Estimates, from a fitted model

# ML-estimated optical dielectric constant; ML-estimated enthalpy of formation from the elements [eV/atom]
MnBi0.23Sb1.77Te4: 30.0 -0.25
BeSe0.75S0.25: 5.4 -1.01
In2FeO4: 4.15 -1.79
CsBaAs: 7.2 -0.94
Cs3InK6Sb8Zn6: 8.7 -0.46
KGeAsSe4: 6.3 -0.55
Tb0.8Nd0.2FeO3: 5.2 -2.85
MgBi2S4: 9.2 -0.67
Ca5Fe2.9Al0.1BrO9: 4.24 -2.65
Cd2Si: 17.5 0.02
Y2Tm12Si3O27: 3.47 -3.82